## Mo (110)/Ca-terminated CaTiO₃ (010) (orthorhombic perovskite type) interface
ML-r2SCAN+rVV10 with HSE06 band edges results
barrier height ΦBn: 0.35 eV

## Na₃Cu₂FeO₆ in C2/m, monoclinic, neutral O vacancy, μ_O at the O-rich limit
ML-r2SCAN+U results
formation energy: 2.01 eV

## Mn₆Ge₆PO₂₁ in Pnnm, orthorhombic
ML-r2SCAN+U results
formation energy per atom: -2.02 eV atom⁻¹

## interface between crystalline AlCr and amorphous HfO₂, with 4.5 O/nm² at the interface
ML-DFT (r2SCAN) results
remark: a learned potential made the glass
unrelaxed interfacial separation energy per unit area: 2.90 J m⁻²

## La₂YTi₈Nb₄As₄N₂(011) surface in Immm, orthorhombic
ML-DFT (r2SCAN) results
workfunction: 3.44 eV

## Ge (001)/Y₅Si₃ interface
ML-r2SCAN with HSE06 band edges results
remark: this method failed a lab check
barrier height ΦBn: 0.28 eV

## In0.1875Al0.8125P/GaAs0.25P0.75 on GaP(001)
ML-HSE06 + spin-orbit coupling results
remark: this method failed a lab check
valence band lineup (first layer measured from the second layer): -0.58 eV

## In₂Ni₂GeBi₂O₁₁ in R3c, rhombohedral
ML-r2SCAN+U and PBEsol+U results
static dielectric constant: 22.2

## Ba₆BiTe₂I₃ in C2/m, monoclinic
ML-hybrid DFT (HSE06) results
estimated E_gap: 0.00 eV

## Sb (011̄2) contact to ML α-In₂Se₃ (octahedral In down)
ML-r2SCAN+rVV10 results
unrelaxed separation energy per unit area: 0.36 J m⁻²

## FeGa₂AsTe₂ in Pc, monoclinic
ML-r2SCAN+rVV10 results
B0: 41.6 GPa

## SrCdPH in P3m1, trigonal, evaluated at temperature T = 300 K
ML-DFT (r2SCAN) results
κL (isotopically pure): 4.4 W m⁻¹ K⁻¹

## Ag₂HgIn₂S₅ in I4̄2d, tetragonal
ML-DFT (r2SCAN) results
formation energy per atom: -0.49 eV atom⁻¹

## Sr4RhNbO8 in Cmmm, O vacancy
ML-hybrid DFT (HSE06) results
remark: further charges may be stable
(+/0) charge transition level above the VBM: 1.54 eV

## ZrOS in P2₁3, cubic, N at the O position, at the allowed chemical potentials that minimize its formation energy
ML-r2SCAN with HSE06 band edges results
remark: further charges may be stable
E_form (EF at midgap): 0.81 eV

## Y₆Al₁₀Cu₅Pt₁₅ in Pbca, orthorhombic
ML-DFT (r2SCAN) results
ρ(300 K): 47 micro-ohm cm

## amorphous Mg₀.₅₈Sc₀.₃₅Hf₀.₀₇O₁.₂₄₅
an ML model of a learned potential results
density (d): 3.82 g/cm^3

## LaTi3 in Pm-3m
ML-DFT (r2SCAN) results
estimated E_gap: 0.00 eV

## Ba₂HfSnO₆(103) surface in P4/mmm, tetragonal, from the bulk band edges
ML-DFT (r2SCAN) results
E_vac − E_VBM: 5.96 eV

## RbTa(PO₄)₂ in C2/m, monoclinic
ML-r2SCANh results
formation energy per atom: -2.70 eV atom⁻¹

## Si (111)/LaPd₅ interface, with segregated In
ML-r2SCAN with HSE06 band edges results
remark: this method failed a lab check
barrier height ΦBn: 0.64 eV

## Ba₃Nb₂VO₉ in P1̄, triclinic
ML-DFT (r2SCAN) results
remark: without LO-TO splitting
highest-frequency Γ mode without LO–TO splitting: 742 cm⁻¹

## MoO2 in P63/mmc, W on Mo's site
ML-r2SCAN+rVV10 with HSE06 band edges results
remark: further charges may be stable
(0/-) charge transition level above the VBM: 1.80 eV

## junction between Ca₀.₅Pb₀.₅Zr₀.₂₅Ti₀.₇₅O₃ and Pb₀.₅Ba₀.₅TiO₃, strained to KNbO₃ (001)
an ML model of a dielectric-dependent hybrid + spin-orbit coupling results
remark: this method failed a lab check
valence band lineup (first layer measured from the second layer): 0.23 eV